ML estimates:

Formula & Space group & Method & CBM effective mass [m₀] \\
\hline
Rb2PtBr2I4 & I4/mmm & ML-r2SCAN+rVV10 & 0.3 \\